Surrogate-model predictions

We ran ML-estimated r2SCAN+rVV10 on hexagonal Ta4AlC3(0001) grown on cubic TaC(100) and found that its work of separation (WoS) is 3.7 J m-2.
We ran ML-estimated r2SCAN+rVV10 on tetragonal Ta5Si3(211) grown on fcc Th(100) and found that its work of separation (WoS) is 3.1 J m-2.
We ran ML-estimated r2SCAN+rVV10 on cementite-type Cr3C(010) grown on TaN(10-10) (P-62m) and found that its work of separation (WoS) is 5.2 J m-2.
When fcc Ag(100) grown on cubic LiZn(100) is calculated with ML-estimated r2SCAN+rVV10, the work of separation (WoS) is 1.8 J m-2.
When F-43m InAs(110) on Fd-3m MgRh2O4(110) is calculated with ML-estimated r2SCAN+rVV10, the work of separation (WoS) is 2.3 J m-2.
When orthorhombic Au2O3(100) grown on rhombohedral YOF(0001) is calculated with ML-estimated r2SCAN+rVV10, the work of separation (WoS) is 0.5 J m-2.
When hexagonal Ti(10-11) grown on hcp Os(10-11) is calculated with ML-estimated r2SCAN+rVV10, the work of separation (WoS) is 6.6 J m-2.
We ran ML-estimated r2SCAN+rVV10 on Pm-3m YB6(110) on Pnma CoB(210) and found that its work of separation (WoS) is 3.2 J m-2.